A fitted model's guesses for real and hypothetical materials (not calculations).

tetragonal Na₅YMo₄O₁₆ in I4₁/a, No. 88 by ML-r²SCAN -> mean electron mass 5 m_e
rhombohedral Ge(BF₄)₂ in R3̄, No. 148 by ML-r²SCAN+rVV10 -> mean electron mass 1.7 m_e